Rb₃AsP₂S₉ in P-1, for T = 300 K by ML-r2SCAN+rVV10 => phonon thermal conductivity (κph) 0.5 W/mK
Sr₂CoSbO₆ in R3, for T = 300 K by ML-r2SCAN+U => phonon thermal conductivity (κph) 2.6 W/mK
Ca₂Zn₂O₂TeSe in P3m1, for T = 300 K by ML-r2SCAN meta-GGA => phonon thermal conductivity (κph) 4 W/mK
Mg₃Mn₃Cr₃Ge₂Pt₂S₁₄ in P-1, for T = 300 K by ML-r2SCAN+rVV10 => phonon thermal conductivity (κph) 2.7 W/mK
GeV₂O₆ in R3m, for T = 300 K by ML-r2SCAN meta-GGA => phonon thermal conductivity (κph) 7 W/mK
Gd₂Pd(SO₄)₂(TeO₃)₂ in P-1, for T = 300 K by ML-r2SCAN meta-GGA => phonon thermal conductivity (κph) 1.5 W/mK
Ni₂CaF₆ in P-31m, for T = 300 K by ML-r2SCAN meta-GGA => phonon thermal conductivity (κph) 8 W/mK
SrYAl3O7 in Cmm2, at 300 K by ML-r2SCAN meta-GGA => phonon thermal conductivity (κph) 2.4 W/mK